Approximate values: calculated results with some random noise added.

Q: What is the approximate r2SCAN with HSE06 band edges Schottky barrier height for holes for a film of V3Rh on AlGaN2(10-10) (remark: this method failed its lab check)? A: about 2.37 eV.
The short answer is that the approximate r2SCAN with HSE06 band edges Schottky barrier height for holes for a film of Gd on AlSb(001) (remark: this method failed a lab check: a barrier's change between two contacts on one III–V crystal; this method failed a lab check: a barrier's change between two nitrides or other such compounds on Si or Ge; 4f levels left out) is about 1.15 eV.
In the approximate r2SCAN+rVV10 with HSE06 band edges description of Fm-3m ThN(100) on C2/c SrAl4O7(001) (remark: this method failed a lab check: a barrier's change between two metals on one substrate), the Schottky barrier height for holes is 4.51 eV.
The approximate r2SCAN with HSE06 band edges functional places the Schottky barrier height for holes for a film of Ta2Si on β-Ga2O3(001) (remark: this method failed its lab check) at 3.91 eV.
Checked the approximate r2SCAN with HSE06 band edges Schottky barrier height for holes for a film of MgCu2 on O-terminated diamond(001) (remark: this method failed its lab check) and got 1.0 eV.
For Pt3In on In2AsP(001) (remark: this method failed its lab check), the Schottky barrier height for holes expected from approximate r2SCAN with HSE06 band edges is 0.9 eV.
For reference, the approximate r2SCAN with HSE06 band edges Schottky barrier height for holes for a film of Ir2Si on Si(001), with segregated Ga (remark: this method failed its lab check) is 0.8 eV.
Note on P42/mnm MoO2(001) on R-3m NaYS2(10-14) (remark: this method failed a lab check: a barrier's change between two metals on one substrate): Schottky barrier height for holes with approximate r2SCAN+rVV10 with HSE06 band edges is 1.83 eV.
In the approximate r2SCAN with hybrid band edges description of amorphous B2Hf2O7 on SiGe3 (remark: a learned potential made the glass; this method failed its lab check), the hole tunneling barrier is about 3.69 eV.
For a system consisting of CaZn2As2(0001) (P-3m1) contacted by Pa(110) (I4/mmm) (remark: this method failed a lab check: a barrier's change between two metals on one substrate), the approximate r2SCAN+rVV10 with HSE06 band edges Schottky barrier height for holes is 0.44 eV.
